Estimates, from a fitted model

For each compound: ML-estimated Debye temperature [K]; ML-estimated volume per atom [Å³]; ML-estimated tensile modulus [GPa]; ML-estimated Hill shear modulus [GPa]
W4Cu3Te16 (C2/m) = 156, 27.2, 44.7, 18
Li3Al3Zn2Se8 = 277, 22.9, 53, 21
Sr3CuCrO6 = 418, 13.39, 148, 58
EuAs3Pd = 231, 21.2, 82, 32
YPt2Pb = 202, 20.4, 107, 38
TlCuSiS5 = 235, 22.2, 44.1, 17
HfCu2Si2Ni4 = 398, 12.28, 229, 90
InPCl6 = 151, 28.4, 14.1, 5.5